However they are worded, all statements below give machine-learned estimates of the named method's results, not calculations or measurements. Some random noise has been added.

Turning to the N_Ge substitutional defect placed at the In-on-Ge(110) interface (remark: an idealized interface), the ML-DFT (r2SCAN) segregation energy (best interface site versus semiconductor bulk, negative values favour pile-up) amounts to about -1.37 eV.
In the ML-DFT (r2SCAN) description of a single Mo interstitial where Ca (fcc) meets Ge(001) (remark: an idealized interface), the segregation energy is about -2.27 eV.
In this work, the segregation energy (final minus initial energy as the dopant leaves the semiconductor interior for the best interface site) for the H_i defect at the Rh/Si(001) interface (remark: an idealized interface) at the ML-DFT (r2SCAN) level is about -1.36 eV.
The ML-DFT (r2SCAN) data give the segregation energy per dopant atom for Te at a site normally held by Ge at the interface between Ca (fcc) and Ge(001) (remark: an idealized interface) as -2.1 eV.
Result for the Sn_Si substitutional defect sitting between the TiIr (relaxed from COD 1523519) film and the Si(110) surface (remark: an idealized interface), ML-DFT (r2SCAN) level, interface segregation energy (lowest-energy interface site minus semiconductor bulk site): -0.5 eV.
Question: For one Mn atom in an interstitial position in the interfacial region of Ga/Si(001) (remark: an idealized interface), what is the dopant segregation energy (best interface site relative to the semiconductor interior, negative if the interface is preferred) in ML-DFT (r2SCAN)? Answer: about -1.5 eV.
